formula & symmetry & case & theory & remark & result \\
\hline
La2ScPt7Ir3 & I-4m2 & - & ML-DFT (r2SCAN) & - & modulus of rigidity (G) 74 GPa \\
CuF$_4$In$_2$O$_2$ & P4$_2$/mnm, #136 & - & ML-r2SCAN+rVV10, averaged at 300 K & - & average effective mass of holes 6.4 mₑ \\
iron orthovanadate (FeVO$_4$) & I4$_1$/a, #88 & Al at the vanadium position (Al$_{V}$) & ML-r2SCAN with HSE06 band edges & further charges may be stable & (+1/0) donor level above the valence band 0.89 eV \\
B$_2$BeH$_6$ & Ibam, #72 & - & ML-r2SCAN+rVV10 & - & hole effective mass 1.83 mₑ \\